Within ML-DFT-HSE06, Sr$_2$BiScO$_6$ (I4/m) is found to have an electronic permittivity of 4.2.

Mg2OSe (Pmmn) was studied in ML-DFT-r2SCAN, where its electronic permittivity equals 4.7.

Within ML-DFT-HSE06, NiSiO$_3$ (C2/c) is found to have an electronic permittivity of 3.2.

Ga$_6$Ge$_2$Te$_{11}$Se$_4$ (Fdd2) was studied in ML-r²SCAN+rVV10 and HSE06, where its electronic permittivity equals 9.

Within ML-r²SCAN and r²SCAN+rVV10, Y4MgTe7 (P-3m1) is found to have an electronic permittivity of 7.9.

MnW(PO$_4$)$_2$ (P2$_1$/m) was studied in ML-DFT-HSE06, where its electronic permittivity equals 3.2.

Within ML-DFT-r2SCAN, RbNaIn2Pb4Se8 (I-4) is found to have an electronic permittivity of 9.

CaFeTeO$_5$ (C2/c) was studied in ML-DFT-HSE06, where its electronic permittivity equals 3.6.

Tb$_6$Al$_4$Te$_3$Mo$_2$O$_{28}$ (P321) was studied in ML-r²SCANh, where its electronic permittivity equals 4.0.

Within ML-DFT-r2SCAN, SmYGa2O6 (Cc) is found to have an electronic permittivity by r2SCAN of 4.2.

Ba$_3$TeSe$_2$ (P$\bar{3}$m1) was studied in ML-DFT-HSE06, where its electronic permittivity equals 4.9.

Within ML-DFT-HSE06, SbOF3 (P1) is found to have an electronic permittivity of 2.4.

Within ML-DFT-HSE06, K$_3$CrF$_6$ (Fm$\bar{3}$m) is found to have an electronic permittivity of 2.0.

CsK3Mg2Te8S2 (P1) was studied in ML-HSEsol, where its electronic permittivity equals 6.7.

Within ML-DFT-HSE06, Rb$_3$Cr$_2$I$_9$ (P6$_3$/mmc) is found to have an electronic permittivity of 4.2.

Within ML-DFT-HSE06, BaSrCaSeO$_6$ (F$\bar{4}$3m) is found to have an electronic permittivity of 3.6.

Tl2HgSiS4 (C2/c) was studied in ML-DFT-r2SCAN, where its electronic permittivity by r2SCAN equals 6.7.

Within ML-r²SCAN+U and HSE06, Rb$_4$Ba$_2$Ti$_2$Mn$_2$Cl$_8$F$_{15}$ (P1) is found to have an electronic permittivity of 2.5.

Within ML-DFT-HSE06, NbOF$_3$ (Cmcm) is found to have an electronic permittivity of 3.3.

ZnW$_2$O$_5$ (P2$_1$) was studied in ML-DFT-r2SCAN, where its electronic permittivity equals 9.

Within ML-DFT-HSE06, C$_{16}$H$_{22}$O$_2$ (P$\bar{1}$) is found to have an electronic permittivity of 2.7.

Within ML-HSE06, on the structure from r²SCAN+rVV10, BSe (P6$_3$mc) is found to have an electronic permittivity in HSE06 of 6.6.

Ag$_2$NpO$_2$(PO$_4$)$_2$ (C2/m) was studied in ML-DFT-HSE06, where its electronic permittivity equals 3.6.

Within ML-DFT-r2SCAN, EuYAl$_6$(BO$_3$)$_8$ (C2) is found to have an electronic permittivity by r2SCAN of 3.4.

Within ML-DFT-r2SCAN, NaBa$_4$Be$_2$Zr$_2$B$_6$O$_{18}$I$_3$ (P4$_2$nm) is found to have an electronic permittivity of 3.2.

CsNaCeF6 (P-31c) was studied in ML-DFT-r2SCAN, where its electronic permittivity equals 2.1.

Within ML-DFT-HSE06, Sr3CaCo2O8 (I-4m2) is found to have an electronic permittivity of 5.6.

Within ML-DFT-r2SCAN, BaSiS$_3$ (Pnma) is found to have an electronic permittivity of 4.5.

Within ML-r²SCAN and r²SCAN+rVV10, Ag$_2$Al$_2$Se$_3$S (P3m1) is found to have an electronic permittivity of 6.7.

NdCoO$_3$ (Pnma) was studied in ML-r²SCAN+U and HSE06, where its electronic permittivity equals 5.9.

Mn$_4$H$_{17}$P$_9$O$_{23}$ (P1) was studied in ML-DFT-HSE06, where its electronic permittivity equals 2.4.

LiCrSe$_2$ (P$\bar{3}$m1) was studied in ML-DFT-HSE06, where its electronic permittivity equals 8.